| Formula | Space group | Case | Functional | Remark | Formation energy E$_f$ of the defect with charge +2 for a Fermi level at the top of the valence band [eV] |
|---|---|---|---|---|---|
| ordered MgSn$_{0.5}$Si$_{0.5}$P$_2$ | I-4, #82 | P vacancy defect ($\mathrm{Vac_{P}}$), in the growth that favours it most | ML-r2SCAN with HSE06 band edges | further charges may be stable | 1.18 |
| BaMgAsF | P4/nmm | Cr on Mg's site, in the growth that favours it most | ML-r2SCAN with HSE06 band edges | further charges may be stable | -0.63 |
| cadmium silicon phosphide | I-42d, #122 | P vacancy defect ($\mathrm{Vac_{P}}$), in the growth that favours it most | ML-r2SCAN with HSE06 band edges | further charges may be stable | 1.38 |
| LaCuOTe | P4/nmm | Te on O's site, in the growth that favours it most | ML-r2SCAN with HSE06 band edges | further charges may be stable | 3.78 |
| SrGeSiS$_4$ | Cmce, #64 | Zr replacing Ge ($\mathrm{Zr_{Ge}}$), in the growth that favours it most | ML-r2SCAN+rVV10 with HSE06 band edges | further charges may be stable | -0.64 |
| olivine-type Mg$_2$GeSe$_4$ | - | Ge vacancy defect ($\mathrm{Vac_{Ge}}$), in the growth that favours it most | ML-r2SCAN with HSE06 band edges | further charges may be stable | 0.06 |
| LaVO4 | C2/c | V on La's site, in the growth that favours it most | ML-r2SCAN with HSE06 band edges | further charges may be stable | -2.43 |
| ZrP$_2$S$_6$ | P4$_2$/m, #84 | N replacing S ($\mathrm{N_{S}}$), in the growth that favours it most | ML-r2SCAN with HSE06 band edges | further charges may be stable | 1.56 |
| Ag$_3$SbSe$_2$S$_2$ | C2, #5 | Er replacing Sb ($\mathrm{Er_{Sb}}$), in the growth that favours it most | ML-r2SCAN+rVV10 with HSE06 band edges | further charges may be stable | 2.24 |
| BeCuCsS$_2$ | Cmme, #67 | Cs vacancy defect ($\mathrm{Vac_{Cs}}$), in the growth that favours it most | ML-r2SCAN+rVV10 with HSE06 band edges | further charges may be stable | 1.72 |
| Y$_2$CaO$_4$ | C2/m, #12 | O self-interstitial ($\mathrm{O_{i}}$), in the growth that favours it most | ML-r2SCAN with HSE06 band edges | further charges may be stable | 1.00 |
| ZrPb$_3$Na$_2$S$_6$ | P1, #1 | S antisite on the Na site ($\mathrm{S_{Na}}$), in the growth that favours it most | ML-r2SCAN+rVV10 with HSE06 band edges | further charges may be stable | 0.90 |
| scandium tantalate | Pnc2, #30 | Mn replacing Ta ($\mathrm{Mn_{Ta}}$), in the growth that favours it most | ML-r2SCAN with HSE06 band edges | further charges may be stable | 0.14 |
| RaIn2O4 | Fd-3m | In vacancy, in the growth that favours it most | ML-r2SCAN with HSE06 band edges | further charges may be stable | 3.40 |
| MgGeTe$_2$ | R-3m, #166 | W replacing Mg ($\mathrm{W_{Mg}}$), in the growth that favours it most | ML-r2SCAN+rVV10 with HSE06 band edges | further charges may be stable | 1.42 |
| bismuth thiophosphate | Ibca, #73 | Rh replacing Bi ($\mathrm{Rh_{Bi}}$), in the growth that favours it most | ML-r2SCAN+rVV10 with HSE06 band edges | further charges may be stable | -0.29 |